Estimates, from a fitted model

Columns: ML-estimated bandgap [eV]; ML-estimated enthalpy of formation [eV per atom]; ML-estimated highest phonon frequency [cm⁻¹]; ML-estimated low-frequency dielectric constant; ML-estimated modulus of rigidity [GPa]
P0.02As0.98: 0.66, 0.01, 303, 22, 26
SnS1.2O0.8: 2.34, -1.00, 561, 13, 31
BaNa2SnS3.76Se0.24: 2.96, -1.39, 371, 11, 16
As2CdS4: 2.15, -0.32, 388, 17, 14
SrFBiS1.96Se0.04: 1.01, -1.89, 343, 53, 26
TiAlCsS4: 2.29, -1.53, 543, 9, 11
Yb4Ga2O9: 4.57, -3.29, 723, 13, 65
HgRb2Cl4: 3.83, -1.64, 271, 7.5, 4.6
Eu2GaNbO6: 1.88, -3.06, 728, 25, 74
Mg0.8Zn0.2O: 6.04, -2.85, 570, 11, 110
ErSb2S4: 1.35, -0.96, 325, 38, 21
CsNdZnS3 (Cmcm): 3.24, -1.77, 335, 11, 18
K2MgZn3Te8Cd3: 2.03, -0.71, 252, 10, 12
Ca2K3VO6: 3.47, -2.61, 784, 10, 29
CuTi2SrSF7: 1.92, -3.15, 641, 13, 32
ErPS: 1.25, -1.72, 370, 19, 59
DyRbGeS4: 3.12, -1.47, 422, 10, 15
BaHg0.98Ge0.02S2: 1.95, -1.34, 330, 17, 19
FeV2Nb2O11: 1.83, -2.50, 954, 18, 48
Pd2CdSe3: 0.72, -0.43, 235, 18, 21
Mo2BiNdO9: 2.92, -2.28, 907, 19, 33
CsAs2S4: 2.28, -0.53, 420, 13, 9
Cu1.8S0.75Te0.25: 1.65, -0.21, 313, 14, 25
KB3O5: 6.86, -2.66, 1573, 4.9, 27